Rough figures, taken from calculations and perturbed at random.

Here the electron barrier from the lower sheet into the upper for a WSTe/HfSeS van der Waals heterostructure (remark: unreliable, as it has next to no gap) is given by approximate r2SCAN+rVV10 with HSE06 band edges as about 2.1 eV.
In the approximate r2SCAN+rVV10 with HSE06 band edges description of a MoxW1−xTe2 (x = 0.5)/PtSe2 van der Waals heterostructure, the electron barrier from the lower sheet into the upper is about 0.5 eV.
The electron barrier from the lower sheet into the upper obtained with approximate r2SCAN+rVV10 with HSE06 band edges for a WS2/SnSe2 van der Waals heterostructure is 1.76 eV.
Approximate r2SCAN+rVV10 with HSE06 band edges predicts the electron barrier from the lower sheet into the upper for a ZrSeS/SnS2 van der Waals heterostructure to be about 0.1 eV.
The approximate r2SCAN+rVV10 with HSE06 band edges data give the electron barrier from the lower sheet into the upper for GeBi2Te4 on In2Se3-tet as -0.70 eV.
As for a WSe2/BiOI van der Waals heterostructure, the electron barrier from the lower sheet into the upper with approximate r2SCAN+rVV10 with HSE06 band edges comes out at about 1.22 eV.
In the approximate r2SCAN+rVV10 with HSE06 band edges description of a WSeS/HfS2 van der Waals heterostructure, the electron barrier from the lower sheet into the upper is about 0.46 eV.
Note that the approximate r2SCAN+rVV10 with HSE06 band edges electron barrier from the lower sheet into the upper for Sb2Te2Se on HfS3 is 0.4 eV.
For the electron barrier from the lower sheet into the upper of WSSe on Mo0.25W0.75S2, approximate r2SCAN+rVV10 with HSE06 band edges yields about 0.41 eV.
The approximate r2SCAN+rVV10 with HSE06 band edges electron barrier from the lower sheet into the upper for a HfSeS/MoxW1−xSe2 (x = 0.5) van der Waals heterostructure is -1.41 eV.
Here the electron barrier from the lower sheet into the upper for a MoSeS/Bi2Te3 van der Waals heterostructure is given by approximate r2SCAN+rVV10 with HSE06 band edges as 1.0 eV.
For a system consisting of a ZrSSe/PtSe2 van der Waals heterostructure, the approximate r2SCAN+rVV10 with HSE06 band edges electron barrier from the lower sheet into the upper is -0.8 eV.
The predicted electron barrier from the lower sheet into the upper for a HfS2/TiNBr van der Waals heterostructure, using approximate r2SCAN+rVV10 with HSE06 band edges, is 0.5 eV.
The approximate r2SCAN+rVV10 with HSE06 band edges electron barrier from the lower sheet into the upper for a phosphorene/GaSe van der Waals heterostructure is about -0.3 eV.
The approximate r2SCAN+rVV10 with HSE06 band edges number for the electron barrier from the lower sheet into the upper of MoTeS on WTeSe is about -0.7 eV.
As for a MoSSe/WS2 van der Waals heterostructure, the electron barrier from the lower sheet into the upper with approximate r2SCAN+rVV10 with HSE06 band edges comes out at 0.06 eV.
In the case of a PdSe2/PtS2 van der Waals heterostructure, the electron barrier from the lower sheet into the upper from approximate r2SCAN+rVV10 with HSE06 band edges is 0.1 eV.
